The following values are all machine-learning estimates of the named functional's results, rather than calculations or measurements. Some random noise has been added.

With exchange and correlation described by estimated r2SCAN, the segregation energy (energy change on moving the dopant from inside the semiconductor to its most stable interface site) for a substitutional As atom at an interface site in the Pt2Si/SiGe(110) stack (remark: an idealized interface) is -1.01 eV.
For interstitial N at the Ru (hcp)/Ge(110) interface (remark: an idealized interface), the segregation energy (negative when the best interface site is more stable than a site inside the semiconductor) at the estimated r2SCAN level of theory is -1.8 eV.
If you need the segregation energy (dopant energy at the best interface site minus that inside the semiconductor) for Mg occupying one Si site at the junction of TiAl2 and Si(110) (remark: an idealized interface), estimated r2SCAN gives -2.6 eV.
Property: minimum segregation energy (interface minus semiconductor interior, at the most favourable site); system: the Al interstitial at the buried interface of amorphous Y0.8Sr0.2O1.4-covered Si(001) (remark: an idealized interface; a learned potential made the glass); estimated r2SCAN value: -1.4 eV.
For substitutional C on the Si site at an interface site in the V3Si (A15)/Si(110) stack (remark: an idealized interface), we find the estimated r2SCAN bulk-to-interface transfer energy (dopant energy at the best interface site minus that in the semiconductor) to be -0.3 eV.
For a single S interstitial at the junction of amorphous Sc0.8Y0.2O1.5 and Si(001) (remark: an idealized interface; a learned potential made the glass), the dopant segregation energy (best interface site relative to the semiconductor interior, negative if the interface is preferred) expected from estimated r2SCAN is about -2.5 eV.
The predicted interface segregation energy (lowest-energy interface site minus semiconductor bulk site) for an extra Ni atom between lattice sites at the interface of amorphous Y2Zr2O7 on Si3Ge(001) (remark: an idealized interface; a learned potential made the glass), using estimated r2SCAN, is -0.2 eV.
Here the dopant segregation energy (best interface site relative to the semiconductor interior, negative if the interface is preferred) for Si at a site normally held by Ge at the amorphous La2O3/Ge(001) interface (remark: an idealized interface; a learned potential made the glass) is given by estimated r2SCAN as -2.1 eV.
Modelling an interface between amorphous Ta0.9Nb0.1O2.5 and Si(001) containing one Se atom in place of a host Si atom (remark: an idealized interface; a learned potential made the glass) with estimated r2SCAN, one finds that the bulk-to-interface segregation energy is -1.3 eV.
[estimated r2SCAN] The interfacial segregation energy (energy at the preferred interface site, taking the semiconductor interior as zero) for the Sc interstitial at the interface between Zr and Ge(001) (remark: an idealized interface) is -3.6 eV.
The estimated r2SCAN minimum segregation energy (interface minus semiconductor interior, at the most favourable site) for N at an interstitial site at an interface site in the LaGe/Si(110) stack (remark: an idealized interface) is -2.31 eV.
Density functional theory with estimated r2SCAN puts the segregation energy (energy change on moving the dopant from inside the semiconductor to its most stable interface site) for a single vanadium interstitial in the interfacial region of Pt3Si/SiGe(001) (remark: an idealized interface) at -2.29 eV.
In the estimated r2SCAN description of interstitial Fe at the plane of contact between ZrMo2 and Si(001) (remark: an idealized interface), the interfacial segregation energy is about -2.06 eV.
When the O_i defect at the interface between FeGe (FeSi type) and Ge(001) (remark: an idealized interface) is treated with estimated r2SCAN, the minimum segregation energy (interface minus semiconductor interior, at the most favourable site) is about -0.7 eV.
